Surrogate-model predictions

Within ML-r²SCAN+rVV10, rhombohedral PtTe(0001) grown on cubic antiperovskite Ca₃PN(100) (remark: this method failed a lab check: work of separation) is found to have a work of separation of 0.9 J/m².
Within ML-r²SCAN+rVV10, Fm-3m HgPo(110) on Fm-3m TaN(100) is found to have a work of separation of 1.6 J/m².
Within ML-r²SCAN+rVV10, P42/mnm MoO2(100) on P-3m1 MgO2H2(0001) (remark: this method failed a lab check: work of separation) is found to have a work of separation of 0.5 J/m².
Within ML-r²SCAN+rVV10, tetragonal YSi₂(001) grown on tetragonal Ir₃Si(001) is found to have a work of separation of 4.7 J/m².
Within ML-r²SCAN+rVV10, tetragonal FePt(001) grown on hexagonal Sr(0001) is found to have a work of separation of 2.6 J/m².
Within ML-r²SCAN+rVV10, monoclinic BaBiO₃(101̄) grown on cubic Cs₂GeF₆(110) is found to have a work of separation of 0.7 J/m².
hexagonal ScB₂(112̄0) grown on tetragonal Zr₃Si(100) was studied in ML-r²SCAN+rVV10, where its work of separation equals 4.1 J/m².
Within ML-r²SCAN+rVV10, the Nb(110)–Mo₂N(100) interface (remark: this method has passed no lab check, and failed one on pairs that react) is found to have a work of separation of 4.1 J/m².
TiO₂(100) (P4₂/mnm) grown on cubic CaSe(100) was studied in ML-r²SCAN+rVV10, where its work of separation equals 0.4 J/m².
Within ML-r²SCAN+rVV10, P-3m1 Ta2C(01-11) on P63/mmc Tm(10-10) is found to have a work of separation of 3.1 J/m².
Within ML-r²SCAN+rVV10, cubic Laves phase ZrW₂(100) grown on monoclinic Hf₂Te(001) is found to have a work of separation of 2.5 J/m².
Within ML-r²SCAN+rVV10, cubic Pd₃Sn(100) grown on cubic PbSe(100) (remark: this method failed a lab check: work of separation) is found to have a work of separation of 1.8 J/m².
Pm-3m CoGa(110) on P63/mmc PtSb(10-11) was studied in ML-r²SCAN+rVV10, where its work of separation equals 2.3 J/m².
F-43m BeTe(110) on Pnma YScO3(100) was studied in ML-r²SCAN+rVV10, where its work of separation equals 1.7 J/m².
Within ML-r²SCAN+rVV10, marcasite-type NiSb₂(101) grown on orthorhombic Ag₃Sn(001) is found to have a work of separation of 1.3 J/m².
tetragonal ZrS(001) grown on InSe(0001) (P6₃/mmc) was studied in ML-r²SCAN+rVV10 (remark: this method failed a lab check: work of separation), where its work of separation equals 0.5 J/m².
Within ML-r²SCAN+rVV10, hexagonal NbN(101̄1) grown on tetragonal Ba₂ZrO₄(001) (remark: this method failed a lab check: work of separation) is found to have a work of separation of 1.1 J/m².
Within ML-r²SCAN+rVV10, orthorhombic CaZrO₃(001) grown on cubic ZnSe(110) is found to have a work of separation of 1 J/m².
Within ML-r²SCAN+rVV10, cubic YbHg(100) grown on bcc Nb(100) is found to have a work of separation of 2.7 J/m².
Within ML-r²SCAN+rVV10, P63/mmc Tc(0001) on I4/mcm Co2B(101) is found to have a work of separation of 5.2 J/m².
Within ML-r²SCAN+rVV10, hexagonal AlN(0001)A grown on monoclinic MnPS₃(001) is found to have a work of separation of 1.1 J/m².
Within ML-r²SCAN+rVV10, hexagonal K₃As(0001) grown on trigonal TiS₂(0001) is found to have a work of separation of 0.8 J/m².
Within ML-r²SCAN+rVV10, I4/mmm Hf3Te2(001) on I4/mcm Hf2Ge(101) is found to have a work of separation of 1 J/m².
Within ML-r²SCAN+rVV10, tetragonal TiAl(110) grown on orthorhombic Y₃Ge₄(001) is found to have a work of separation of 2.1 J/m².